Approximate values: calculated results with some random noise added.

In approximate PBE0, the complex binding energy for (S_O–Sn_Si)⁻¹ formed from S_O⁰ + Sn_Si⁻¹ (> 0 is attractive) associated with the S_O–Sn_Si center in low quartz (SiO2) (remark: the host may rearrange around S_O–Sn_Si(-1)) is about 0.92 eV.
The approximate HSE06 data give the complex binding energy for (Bi_Ge–V_Ge)⁻¹ formed from Bi_Ge⁺¹ + V_Ge⁻² (> 0 is attractive) for the Bi_Ge–V_Ge center in Ge as about 1.4 eV.
At the approximate r²SCAN level, the complex binding energy for (B_Si–C_O)⁻³ formed from B_Si⁻¹ + C_O⁻² (> 0 is attractive) for the B_Si–C_O center in α-quartz SiO2 (remark: B_Si–C_O(-3) has rearranged away from the named sites; B_Si–C_O(-3) may not be converged) is about -1.39 eV.
For the La_Hf–V_O center in monoclinic HfO2 (P2_1/c, No. 14), the complex binding energy for (La_Hf–V_O)⁺² formed from La_Hf⁰ + V_O⁺² (> 0 is attractive) expected from approximate HSE06 is about 0.6 eV.
For the complex binding energy for (Mg_Ga–P_N)⁻¹ formed from Mg_Ga⁻¹ + P_N⁰ (> 0 is attractive) of the Mg_Ga–P_N center in GaN (remark: Mg_Ga–P_N can rearrange into a lower defect), approximate HSE06 yields about 0.17 eV.
Property: complex binding energy for E_F at the CBM (> 0 is attractive); system: the O_Se–H_i center in 2H-WSe2 (P6_3/mmc, No. 194); approximate HSE06 value: -0.04 eV.
